A fitted model's guesses for real and hypothetical materials

With ML-HSE06 + SOC, we obtain for the AlAs0.8125Sb0.1875/Cd0.8125Mg0.1875S heterojunction on InP(001) (remark: this method failed a lab check) a VBO (AlAs0.8125Sb0.1875 − Cd0.8125Mg0.1875S) of 1.5 eV. Calculations on an amorphous SiO2/HfO2 stack with an oxide layer whose cations are 75% lutetium and 25% thallium with ML-r²SCAN (remark: a learned potential made the glass; this method failed a lab check; the HfO2 is largely crystalline) yield a ΔV_th of -0.48 V. Calculations on a cubic CaSe(100)/orthorhombic ZrGeTe4(010) junction with ML-r2SCAN+rVV10 (remark: this method failed a lab check) yield a work of separation of 0.3 J/m². Calculations on the Hg0.6875Cd0.3125S/Al0.625Ga0.375As0.125Sb0.875 heterojunction on In0.625Ga0.375As(001) with ML-HSE06 + SOC (remark: this method failed a lab check) yield a VBO (Hg0.6875Cd0.3125S − Al0.625Ga0.375As0.125Sb0.875) of -1.2 eV. Calculations on Au and Tc on each other's sites in TcAu2Tl5 (R-3m) (charge: 0) with ML-r²SCAN yield a defect formation energy E_form of a closely spaced antisite pair of 0.5 eV. With ML-r2SCAN+rVV10, we obtain for monoclinic BiCaEuO6Sr (P2_1) a conduction-band effective mass of 17 mₑ. Calculations on 1L-MoTe2 in contact with Re(0001) with ML-r2SCAN+rVV10 with HSE06 band edges (remark: this method failed a lab check) yield a barrier height Φ_Bn of 0.6 eV. Calculations on PdAgIrF6 (P-31c) with ML-r²SCAN yield an effective mass (holes) of 6 mₑ.